Rough figures, taken from calculations and perturbed at random.

The approximate HSE result for the 3D migration energy barrier Em of O migration by the vacancy mechanism in Ge (Fd-3m, diamond-cubic, on Ge's site, paired with a vacancy of Ge, charge 0) (remark: At the lowest form or the saddle a carrier is only weakly bound, and spreads over much of the supercell) is 1.05 eV.
Q: What is the approximate HSE 3D migration energy barrier Em for F migration by the interstitial mechanism in MgO (Fm-3m, rock-salt, charge -1)? A: 0.50 eV.
We consider vacancy-mediated Si diffusion on the Zn sublattice in zincblende zinc(II) selenide (q=0), for which the approximate HSE 3D migration energy barrier Em is about 2.72 eV.
Our approximate r²SCAN estimate of the E_mig along [1 -1 -1] for vacancy-mediated S diffusion on the O sublattice in garnet Y3Al5O12 (q=0) (remark: At the highest saddle the closed shell isn't the lowest electronic state) is 3.62 eV.
If you need the E_mig along [0 1 1] for vacancy-mediated Cr diffusion on the Ti sublattice in C54 titanium disilicide, approximate r²SCAN gives 3.8 eV.
As for Pt migration by the interstitial mechanism in HfZrO4 (Pc, ordered ferroelectric, charge +2), the E_mig along [1 0 0] with approximate HSE comes out at 2.2 eV.
For vacancy-mediated Sn diffusion on the Si sublattice in 3C-carborundum (q=-1, unpaired electrons: 1) (remark: The final single points moved r2SCAN's barrier by -0.13 eV, so it depends on the k-points, or on which electronic state a run finds; At the lowest form or the saddle a carrier is only weakly bound, and spreads over much of the supercell), the 3D migration energy barrier Em expected from approximate r²SCAN is 4.1 eV.
For a system consisting of interstitial Mg diffusion in zircon-type ZrSiO4 (q=+2), the approximate r²SCAN E_mig along [0 0 1] is 0.51 eV.
The approximate HSE functional places the 3D migration energy barrier Em for vacancy-mediated In diffusion on the C sublattice in diamond-cubic carbon (q=+1) (remark: At the highest saddle the closed shell isn't the lowest electronic state) at about 11.10 eV.
The approximate r²SCAN 3D migration energy barrier Em for vacancy-mediated Au diffusion on the Pt sublattice in fcc platinum is about 0.81 eV.
At the approximate r²SCAN level, the 3D migration energy barrier Em for interstitial N diffusion in wurtzite zinc(II) oxide (q=+1, unpaired electrons: 2) is 2.34 eV.
For the E_mig along [0 0 1] of Mg migration by the interstitial mechanism in HfO2 (Pca21, polar orthorhombic, charge +2), approximate HSE yields about 2.44 eV.
For the 3D migration energy barrier Em for interstitial Ge diffusion in zincblende gallium(III) phosphide (q=+2), the approximate r²SCAN value is 1.33 eV.
As for interstitial W diffusion in zincblende zinc(II) selenide (q=+3, unpaired electrons: 3), the 3D migration energy barrier Em with approximate r²SCAN comes out at 0.8 eV.
With the approximate r²SCAN functional, the 3D migration energy barrier Em for N migration by the vacancy mechanism in Ge (Fd-3m, diamond-cubic, on Ge's site, paired with a vacancy of Ge, charge -2, unpaired electrons: 1) (remark: The search reached its limit of time before it had tried every likely hop, so a lower path is likelier than usual; r2SCAN's barrier changed by +0.30 eV from the smaller supercell to the larger, so it may not be converged in the cell's size; At the lowest form or the saddle a carrier is only weakly bound, and spreads over much of the supercell) works out to 2.48 eV.
In this work, the E_mig along [1 -1 -1] for vacancy-mediated S diffusion on the O sublattice in garnet Y3Al5O12 (q=0) (remark: At the highest saddle the closed shell isn't the lowest electronic state) at the approximate HSE level is 3.4 eV.
